- β-AlGaO3/β-Ga2O3 on β-AlIn0.25Ga0.75O3(−201): an ML model of a dielectric-dependent hybrid + spin-orbit coupling (remark: this method failed a lab check) conduction band lineup (β-Ga2O3 measured from β-AlGaO3) -0.8 eV
- AgNbO3/BiGaO3 on GdScO3(001): an ML model of a dielectric-dependent hybrid + spin-orbit coupling (remark: this method failed a lab check) conduction band lineup (BiGaO3 measured from AgNbO3) 1.0 eV
- junction between β-Ga1.75Al0.25O3 and β-Ga2O3 grown on β-Al1.25In0.25Ga0.5O3(−201): an ML model of a dielectric-dependent hybrid + spin-orbit coupling (remark: this method failed a lab check) conduction band lineup (β-Ga2O3 measured from β-Al0.25Ga1.75O3) -0.2 eV
- β-Al0.75Ga1.25O3/β-Al1.5Ga0.5O3 on β-Ga2O3(010): an ML model of a dielectric-dependent hybrid + spin-orbit coupling (remark: this method failed a lab check) conduction band lineup (β-Al1.5Ga0.5O3 measured from β-Al0.75Ga1.25O3) 0.7 eV
- junction between β-AlGaO3 and β-Ga1.25Al0.75O3 grown on β-Al1.25Ga0.75O3(001): an ML model of a dielectric-dependent hybrid + spin-orbit coupling (remark: this method failed a lab check) conduction band lineup (β-Al0.75Ga1.25O3 measured from β-AlGaO3) -0.3 eV
- PbZr0.5Hf0.5O3/LaLuO3 on LaLuO3(001): an ML model of a dielectric-dependent hybrid + spin-orbit coupling (remark: this method failed a lab check) conduction band lineup (LaLuO3 measured from PbZr0.5Hf0.5O3) 3.0 eV
- junction between β-Ga0.5Al1.5O3 and β-Al0.75In0.5Ga0.75O3 grown on β-Ga2O3(−201): an ML model of a dielectric-dependent hybrid + spin-orbit coupling (remark: this method failed a lab check) conduction band lineup (β-Al0.75In0.5Ga0.75O3 measured from β-Al1.5Ga0.5O3) -1.0 eV
- junction between Sr0.5Pb0.5Ti0.25Ge0.75O3 and PbTiO3 grown on LaAl0.25Sc0.75O3(001): an ML model of a dielectric-dependent hybrid + spin-orbit coupling (remark: this method failed a lab check) conduction band lineup (PbTiO3 measured from Sr0.5Pb0.5Ti0.25Ge0.75O3) -0.3 eV
- junction between SrGe0.75Ti0.25O3 and LaScO3 grown on BaSn0.5Ge0.5O3(001): an ML model of a dielectric-dependent hybrid + spin-orbit coupling (remark: this method failed a lab check) conduction band lineup (LaScO3 measured from SrTi0.25Ge0.75O3) 2.2 eV
- junction between BaTi0.75Sn0.25O3 and CaSnO3 grown on PrScO3(001): an ML model of a dielectric-dependent hybrid + spin-orbit coupling (remark: this method failed a lab check) conduction band lineup (CaSnO3 measured from BaSn0.25Ti0.75O3) 0.5 eV
- junction between β-Ga0.75Al1.25O3 and β-Al0.5In0.25Ga1.25O3 grown on β-In0.25Ga1.75O3(−201): an ML model of a dielectric-dependent hybrid + spin-orbit coupling (remark: this method failed a lab check) conduction band lineup (β-Al0.5In0.25Ga1.25O3 measured from β-Al1.25Ga0.75O3) -0.7 eV
- junction between PbHfO3 and SrTiO3 grown on SrHfO3(001): an ML model of a dielectric-dependent hybrid + spin-orbit coupling (remark: this method failed a lab check) conduction band lineup (SrTiO3 measured from PbHfO3) -0.7 eV
- junction between β-Al0.5In0.25Ga1.25O3 and β-In0.5Al1.5O3 grown on β-Ga2O3(001): an ML model of a dielectric-dependent hybrid + spin-orbit coupling (remark: this method failed a lab check) conduction band lineup (β-Al1.5In0.5O3 measured from β-Al0.5In0.25Ga1.25O3) 0.6 eV
- Ba0.5Pb0.5HfO3/BaGeO3 on PbZrO3(001): an ML model of a dielectric-dependent hybrid + spin-orbit coupling (remark: this method failed a lab check) conduction band lineup (BaGeO3 measured from Ba0.5Pb0.5HfO3) -2.9 eV
- junction between LaLuO3 and LaScO3 grown on PbZr0.75Sn0.25O3(001): an ML model of a dielectric-dependent hybrid + spin-orbit coupling (remark: this method failed a lab check) conduction band lineup (LaScO3 measured from LaLuO3) -0.9 eV
- junction between Ag0.5K0.5NbO3 and LaScO3 grown on SrZr0.5Sn0.5O3(001): an ML model of a dielectric-dependent hybrid + spin-orbit coupling (remark: this method failed a lab check) conduction band lineup (LaScO3 measured from K0.5Ag0.5NbO3) 3.1 eV